Calculated results with some random noise added

approximate DFT-r2SCAN gives Cl migration by the interstitial mechanism in ZrO2 [P21/c] (monoclinic, charge -1) (remark: The r2SCAN search in 240 sites also met a path whose top is at only about 1.1 eV) a migration barrier within the (1 0 0) plane of 1.97 eV. approximate DFT-HSE06 gives the Zn–vacancy pair moving on the Y sublattice in cubic yttrium oxide (Y2O3) [Ia-3, No. 206] (bixbyite, q=-4) (remark: The guest and the vacancy have formal charges of one sign, so they may repel, and be kept together only by the definition) a migration barrier for 3D percolation of 2.99 eV. approximate DFT-r2SCAN gives Li_i diffusion in cubic indium oxide (In2O3) [Ia-3, No. 206] (bixbyite, q=+1) a migration barrier for 3D percolation of 0.19 eV. approximate DFT-r2SCAN gives the F–vacancy pair moving on the N sublattice in hexagonal gallium nitride (GaN) [P63mc, No. 186] (wurtzite, q=+3) (remark: The guest and the vacancy have formal charges of one sign, so they may repel, and be kept together only by the definition) a migration barrier within the (0 0 1) plane of 3.17 eV. approximate DFT-r2SCAN predicts that K migration by the interstitial mechanism in HfO2 [P21/c] (monoclinic, charge +1) has a ΔE_m ([0 1 0] direction) of 2.2 eV. approximate DFT-r2SCAN gives In_i diffusion in cubic germanium (Ge) [Fd-3m, No. 227] (diamond-cubic, q=+1) a migration barrier for 3D percolation of 1.46 eV. approximate DFT-r2SCAN gives O_i diffusion in cubic tungsten (W) [Im-3m, No. 229] (bcc) a migration barrier for 3D percolation of 0.28 eV. approximate DFT-r2SCAN gives Ta_i diffusion in monoclinic gallium oxide (Ga2O3) [C2/m, No. 12] (β-phase, q=+5) (remark: In r2SCAN a form with the displaced host atom further from the guest, or the host further rearranged, lies up to 0.3 eV below the lowest compact form; The r2SCAN search in 240 sites also met a path whose top is at only about 1.6 eV) a ΔE_m ([0 1 0] direction) of 2.05 eV. approximate DFT-r2SCAN predicts that Ge migration by the interstitial mechanism in SnO2 [P42/mnm] (rutile, charge +4) has a ΔE_m ([0 0 1] direction) of 0.61 eV. approximate DFT-r2SCAN gives Zn_i diffusion in rhombohedral alumina (Al2O3) [R-3c, No. 167] (corundum, q=+2) a migration barrier for 3D percolation of 2.46 eV. approximate DFT-HSE06 predicts that Ar_i diffusion in cubic boron nitride (BN) [F-43m, No. 216] (zinc-blende, q=0) has a migration barrier for 3D percolation of 1.07 eV. approximate DFT-r2SCAN predicts that N_i diffusion in tetragonal titanium dioxide (TiO2) [I41/amd, No. 141] (anatase, q=-1) has a migration barrier within the (0 0 1) plane of 1.99 eV. approximate DFT-r2SCAN predicts that Ag migration by the vacancy mechanism in ZrN [Fm-3m] (rock-salt, on Zr's site, paired with a vacancy of Zr) has a migration barrier for 3D percolation of 3.47 eV. approximate DFT-r2SCAN predicts that Sb_i diffusion in hexagonal aluminum nitride (AlN) [P63mc, No. 186] (wurtzite, q=-1) (remark: r2SCAN's barrier changed by +0.52 eV from the smaller supercell to the larger, so it may not be converged in the cell's size) has a migration barrier within the (0 0 1) plane of 3.01 eV. approximate DFT-r2SCAN gives Ge migration by the interstitial mechanism in HfZrO4 [Pc] (ordered ferroelectric, charge +4) a ΔE_m ([1 0 0] direction) of 2.35 eV. approximate DFT-r2SCAN predicts that N migration by the interstitial mechanism in SrTiO3 [I4/mcm] (tetragonal, charge +3) has a migration barrier within the (0 0 1) plane of 0.27 eV. approximate DFT-r2SCAN gives Hf_i diffusion in cubic magnesium oxide (MgO) [Fm-3m, No. 225] (rock-salt, q=+2, unpaired electrons: 2) (remark: If the spin changes on the way, to 0 unpaired electrons, the barrier in r2SCAN could be as low as 0.82 eV; If the spin changes on the way, to 0 unpaired electrons, the barrier in HSE06 could be as low as 0.78 eV) a migration barrier for 3D percolation of 1.38 eV. approximate DFT-HSE06 gives B migration by the vacancy mechanism in C [Fd-3m] (diamond-cubic, on C's site, paired with a vacancy of C, charge -1, unpaired electrons: 2) a migration barrier for 3D percolation of 4.31 eV. approximate DFT-HSE06 gives Cl migration by the vacancy mechanism in BeO [P63mc] (wurtzite, on O's site, paired with a vacancy of O, charge +1) (remark: At the highest saddle the closed shell isn't the lowest electronic state) a migration barrier within the (0 0 1) plane of 5.28 eV. approximate DFT-HSE06 predicts that Cl_i diffusion in cubic zinc selenide (ZnSe) [F-43m, No. 216] (zinc-blende, q=-1) has a migration barrier for 3D percolation of 0.8 eV. approximate DFT-HSE06 gives Cl_i diffusion in cubic boron arsenide (BAs) [F-43m, No. 216] (zinc-blende, q=+1) a migration barrier for 3D percolation of 1.67 eV. approximate DFT-r2SCAN predicts that Ni_i diffusion in cubic cuprous oxide (Cu2O) [Pn-3m, No. 224] (cuprite, q=0) (remark: At the highest saddle the closed shell isn't the lowest electronic state) has a migration barrier for 3D percolation of 0.45 eV. approximate DFT-HSE06 gives O_i diffusion in cubic zinc telluride (ZnTe) [F-43m, No. 216] (zinc-blende, q=0) a migration barrier for 3D percolation of 0.72 eV. approximate DFT-r2SCAN gives the Si–vacancy pair moving on the Au sublattice in cubic gold (Au) [Fm-3m, No. 225] (fcc) a migration barrier for 3D percolation of 0.12 eV. approximate DFT-r2SCAN predicts that F migration by the vacancy mechanism in GeO2 [P42/mnm] (rutile, on O's site, paired with a vacancy of O, charge +3) (remark: The guest and the vacancy have formal charges of one sign, so they may repel, and be kept together only by the definition) has a ΔE_m ([0 0 1] direction) of 1.48 eV.